Estimated by a model fitted to DFT

monoclinic HfO2 (space group P21/c), Nb on Hf's site next to W on Hf's site
functional: surrogate DFT-HSE06
remark: shallow levels aren't counted
transition level above valence band (+1/0): 3.75 eV

alpha-Al2O3 (space group R-3c), Zn on Al's site next to interstitial O
functional: surrogate DFT-HSE06
remark: shallow levels aren't counted
transition level above valence band (+2/+1): 0.16 eV

4H-SiC (space group P63mc), Pt on C's site next to Ti on C's site
functional: ML-predicted DFT-HSE06
remark: shallow levels aren't counted
transition level above valence band (-1/-2): 2.96 eV